Estimated by a model fitted to DFT

Task: estimate the ML-predicted HSE result for Ba incorporated on the Hf sublattice paired with Re incorporated on the Hf sublattice (Ba(Hf)–Re(Hf)) in monoclinic hafnium oxide (remark: shallow levels aren't counted).
Answer: transition level below conduction band (+2/+1) 4.97 eV